# Properties predicted by machine learning for real and hypothetical materials (not calculations)

With ML-r2SCAN+rVV10, we obtain for monolayer SnSe on ZrSiSe a work of separation without relaxation of 0.4 J m⁻².
Calculations on O on F's site in ScF3 (space group Pm-3m) (in the growth that favours it most) with ML-r2SCAN with HSE06 band edges (remark: further charges may be stable) yield a formation energy with the Fermi level at midgap of 1.8 eV.
With ML-HSE06 with spin-orbit coupling where it matters, averaged at 300 K, over all directions, we obtain for ZnAlSbSe (space group R3m) an average effective mass of holes with the HSE06 hybrid functional of 0.3 mₑ.
Calculations on AsHfPSc (space group P4/mmm) with ML-r2SCAN meta-GGA yield a free-carrier plasma frequency of 5.2 eV.
Calculations on Ho3KSe6Te2Zr5 (space group P4mm) with ML-r2SCAN+rVV10 yield a shear modulus of 37 GPa.
With ML-r2SCAN with hybrid band edges, we obtain for a Nb0.9Sn0.1O2.4 gate dielectric on gallium nitride (remark: a learned potential made the glass; this method failed a lab check) a conduction-band offset ΔEc (barrier for electrons) of 0.7 eV.
Calculations on Zr6C4Sb (space group Cmcm) with ML-r2SCAN meta-GGA yield an electron-phonon resistivity at 300 K of 47 micro-ohm cm.
Calculations on a Va(Ag)[0] center in AgCd2GaS4 (space group I-42m) (Ag-rich conditions) with ML-r2SCAN+rVV10 yield a defect formation enthalpy ΔHf of 1.3 eV.
With ML-r2SCAN+rVV10 with HSE06 band edges, we obtain for barium metaniobate (021) (C222_1)/gallium arsenide (100) (F-43m), coincidence cell 2 a ΔEv (film relative to the substrate) of -4.1 eV.
With ML-r2SCAN meta-GGA, we obtain for Tm2MgSn2 (space group P4/mbm) a shear modulus of 46 GPa.
Calculations on non-crystalline Hf0.7Sc0.3O1.85 with ML-r2SCAN+rVV10 (remark: a learned potential made the glass) yield a volumetric mass density of 8.0 g/cm³.
With ML-r2SCAN+rVV10, we obtain for barium triselenide (001) (P-42_1m) on cuprous oxide (111) (Pn-3m) (remark: this method failed a lab check) an ideal work of separation of 1.0 J m⁻².
With ML-r2SCAN meta-GGA, we obtain for BaBiRb (space group P-62m) a total (electronic + ionic) dielectric constant of 16.
With ML-RPBE, we obtain for the (10-17) surface of Y4AgAu2 (space group R-3m) a RPBE adsorption energy of H of -0.8 eV.
Calculations on the CdC4N2H4Cl2 homobilayer with ML-r2SCAN+rVV10 (remark: this method failed a lab check) yield a W_sep of 0.32 J m⁻².
Calculations on In0.625Al0.375As0.625P0.375/In0.5625Ga0.4375As0.8125Sb0.1875 on InP(001) with ML-HSE06 with spin–orbit coupling (remark: this method failed a lab check) yield a ΔEc (second layer relative to the first layer) of -0.5 eV.
Calculations on non-crystalline Zn0.44W0.26Ge0.23Nb0.07O1.855 with ML-r2SCAN+rVV10 (remark: a learned potential made the glass) yield a Young's modulus of 58 GPa.
With ML-r2SCAN meta-GGA, we obtain for SiO2/HfO2 (amorphous, oxide dipole layer with Sr/P = 75/25) (remark: a learned potential made the glass; this method failed a lab check; the HfO2 is largely crystalline) a ΔVt of -0.94 V.
With ML-r2SCAN meta-GGA, we obtain for AgCo4GaSe8 (space group F-43m) (for T = 300 K) a κL (isotopically pure) of 8 W/m-K.
Calculations on a (0001)-oriented BeCl12Zr6 surface (space group R-3) with ML-r2SCAN+rVV10 yield an ionization potential of 4.4 eV.
With ML-r2SCAN meta-GGA, we obtain for Au2Ga9Y3 (space group Immm) an E_form of -0.6 eV atom⁻¹.
Calculations on Ge3N4 (space group Imma) with ML-r2SCAN meta-GGA yield an E_form of 0.0 eV atom⁻¹.
With an ML model of the study of a defect (r2SCAN, against HSE06's band edges), we obtain for Si on P's site in MgP2 (space group Pna21) (remark: further charges may be stable) an E_f(defect) at EF = (EV + EC)/2 for the most favorable chemical potentials of 1.9 eV.
Calculations on non-crystalline Ge27S6Se46Si21 with ML-HSE06 hybrid DFT (remark: a learned potential made the glass) yield a predicted electronic gap not counting tail states of 2.1 eV.